Crystal, Space group, System, Theory, Remark, Result
magnesium metasilicate, #15, interstitial silicon, ML-r2SCAN with HSE06 band edges, further charges may be stable, (+/0) CTL above the VBM 4.81 eV
Bi8IrO15 (bismuth iridium oxide), #143, (10-11) face, ML-r2SCAN+U, -, ionisation energy 5.04 eV